{"compound": "Nb3SiH3SeI8", "space_group": "Pmc21", "method": "ML-r2SCAN+rVV10", "estimated smallest valence-to-conduction band separation at the same k-point [eV]": 0.85}
{"compound": "AgIn2AsS2", "space_group": "I-4m2, no. 119", "method": "ML-HSEsol", "estimated smallest valence-to-conduction band separation at the same k-point [eV]": 0.82}